The following values are all machine-learning estimates of the named functional's results, rather than calculations or measurements. Some random noise has been added.

For the Se_Si substitutional defect at the interface that Si(111) forms with YGa6 (relaxed from COD 1523759) (remark: an idealized interface), ML-estimated r2SCAN gives the best-site segregation energy (interface minus semiconductor interior) as -1.6 eV.
ML-estimated r2SCAN puts the segregation energy (dopant energy at the best interface site minus that inside the semiconductor) for Mg occupying one Ge site at the boundary between Ge(110) and a film of Pt2Sn3 (relaxed from COD 1522860) (remark: an idealized interface) at -1.71 eV.
If you need the segregation energy (energy change on moving the dopant from inside the semiconductor to its most stable interface site) for an interface between Y (hcp) and Si(001) containing an extra Al atom between lattice sites (remark: an idealized interface), ML-estimated r2SCAN gives about -2.27 eV.
The segregation energy per atom (most stable interface position minus a position inside the semiconductor) for an interface between NbRh3 and Si(001) containing the Mg-on-Si substitution (remark: an idealized interface), according to ML-estimated r2SCAN, is about -3.4 eV.
